# Output of a DFT surrogate for real and hypothetical materials

At the ML-r²SCAN level, BaCa2Se3 in P-3 (remark: without LO-TO splitting) shows a highest phonon wavenumber at q = 0 (without LO–TO splitting) of 225 cm⁻¹.
At the ML-r²SCAN+rVV10 level, GeAsSb3 in P2_1/m, #11 (remark: without LO-TO splitting) shows a highest phonon wavenumber at q = 0 (without LO–TO splitting) of 237 cm⁻¹.
According to ML-r²SCAN0, Hf2ZrS6 in I41/amd (remark: without LO-TO splitting) has a highest phonon wavenumber at q = 0 (without LO–TO splitting) of 370 cm⁻¹.
According to ML-PBEsol+U, Li2EuCoO4 in P3_121, #152 (remark: without LO-TO splitting) has a highest phonon wavenumber at q = 0 (without LO–TO splitting) of 671 cm⁻¹.
At the ML-r²SCAN level, YScO2Se in P21/m (remark: without LO-TO splitting) shows a highest phonon wavenumber at q = 0 (without LO–TO splitting) of 590 cm⁻¹.
At the ML-PBEsol+U level, Ba4RhO6 in Pmmn (remark: without LO-TO splitting) shows a highest phonon wavenumber at q = 0 (without LO–TO splitting) of 571 cm⁻¹.
At the ML-r²SCAN+rVV10 level, CuCd2YSe4 in I-42m, #121 (remark: without LO-TO splitting) shows a highest phonon wavenumber at q = 0 (without LO–TO splitting) of 218 cm⁻¹.
At the ML-r²SCANh level, Mg6CuHf(BO3)6 in R-3 (remark: without LO-TO splitting) shows a highest phonon wavenumber at q = 0 (without LO–TO splitting) of 1366 cm⁻¹.
At the ML-r²SCAN level, CrTe7O16 in P1, #1 (remark: without LO-TO splitting) shows a highest phonon wavenumber at q = 0 (without LO–TO splitting) of 818 cm⁻¹.
At the ML-r²SCANh level, KRbNb8Bi2O8F32 in Cmcm (remark: without LO-TO splitting) shows a highest phonon wavenumber at q = 0 (without LO–TO splitting) of 967 cm⁻¹.
At the ML-r²SCANh level, Ti3O3N2 in Cmcm, #63 (remark: without LO-TO splitting) shows a highest phonon wavenumber at q = 0 (without LO–TO splitting) of 805 cm⁻¹.
According to ML-HSE06, Sr2SiS4 in Pnma (remark: without LO-TO splitting) has a highest phonon wavenumber at q = 0 (without LO–TO splitting) of 552 cm⁻¹.
According to ML-r²SCAN, YZr7NbFe8Ir7 in P1 (remark: without LO-TO splitting) has a highest phonon wavenumber at q = 0 (without LO–TO splitting) of 288 cm⁻¹.
At the ML-PBEsol level, Ge7TiO16 in F-43m, #216 (remark: without LO-TO splitting) shows a highest phonon wavenumber at q = 0 (without LO–TO splitting) of 949 cm⁻¹.
At the ML-r²SCAN level, CaBe8N6 in P-6, #174 (remark: without LO-TO splitting) shows a highest phonon wavenumber at q = 0 (without LO–TO splitting) of 1013 cm⁻¹.
According to ML-r²SCAN, La6WO12 in R-3, #148 (remark: without LO-TO splitting) has a highest phonon wavenumber at q = 0 (without LO–TO splitting) of 744 cm⁻¹.
According to ML-r²SCAN, Ni2Ba in I4/mcm, #140 (remark: without LO-TO splitting) has a highest phonon wavenumber at q = 0 (without LO–TO splitting) of 260 cm⁻¹.
According to ML-r²SCAN+rVV10, AgIn4AlTe8 in P-42m, #111 (remark: without LO-TO splitting) has a highest phonon wavenumber at q = 0 (without LO–TO splitting) of 308 cm⁻¹.
According to ML-r²SCANh, Zr2SiO6 in P2_1/c, #14 (remark: without LO-TO splitting) has a highest phonon wavenumber at q = 0 (without LO–TO splitting) of 943 cm⁻¹.
According to ML-r²SCAN+U, KNiCrF6 in Pban, #50 (remark: without LO-TO splitting) has a highest phonon wavenumber at q = 0 (without LO–TO splitting) of 615 cm⁻¹.
According to ML-r²SCAN+rVV10, Pb3TeO6 in C2/c (remark: without LO-TO splitting) has a highest phonon wavenumber at q = 0 (without LO–TO splitting) of 711 cm⁻¹.
According to ML-r²SCAN, Cr2Ga6PbS13 in Cccm, #66 (remark: without LO-TO splitting) has a highest phonon wavenumber at q = 0 (without LO–TO splitting) of 415 cm⁻¹.
According to ML-r²SCAN0, Ca2Si3O8 in P-6, #174 (remark: without LO-TO splitting) has a highest phonon wavenumber at q = 0 (without LO–TO splitting) of 1112 cm⁻¹.
According to ML-r²SCAN, ordered Ga0.25Al0.75N in Pm, #6 (remark: without LO-TO splitting) has a highest phonon wavenumber at q = 0 (without LO–TO splitting) of 757 cm⁻¹.
At the ML-r²SCAN+U level, Sr2YOsO6 in P21/c (remark: without LO-TO splitting) shows a highest phonon wavenumber at q = 0 (without LO–TO splitting) of 781 cm⁻¹.
At the ML-r²SCAN level, Ag3HgF6 in P21/c (remark: without LO-TO splitting) shows a highest phonon wavenumber at q = 0 (without LO–TO splitting) of 432 cm⁻¹.
According to ML-r²SCAN+rVV10, Li12Zn3SeBr20 in P-1, #2 (remark: without LO-TO splitting) has a highest phonon wavenumber at q = 0 (without LO–TO splitting) of 334 cm⁻¹.
At the ML-r²SCAN level, Hf4SiNiP3Rh3 in Pc, #7 (remark: without LO-TO splitting) shows a highest phonon wavenumber at q = 0 (without LO–TO splitting) of 406 cm⁻¹.
At the ML-r²SCAN level, Ba3Ga2Cu3Ru2O12 in P-1 (remark: without LO-TO splitting) shows a highest phonon wavenumber at q = 0 (without LO–TO splitting) of 708 cm⁻¹.
According to ML-r²SCAN, La2IrCu8 in C2/m, #12 (remark: without LO-TO splitting) has a highest phonon wavenumber at q = 0 (without LO–TO splitting) of 249 cm⁻¹.
At the ML-r²SCAN level, TeO2F2 in Pmm2, #25 (remark: without LO-TO splitting) shows a highest phonon wavenumber at q = 0 (without LO–TO splitting) of 839 cm⁻¹.
At the ML-r²SCAN level, BaCaNd4MnFeS10 in I4/mcm, #140 (remark: without LO-TO splitting) shows a highest phonon wavenumber at q = 0 (without LO–TO splitting) of 379 cm⁻¹.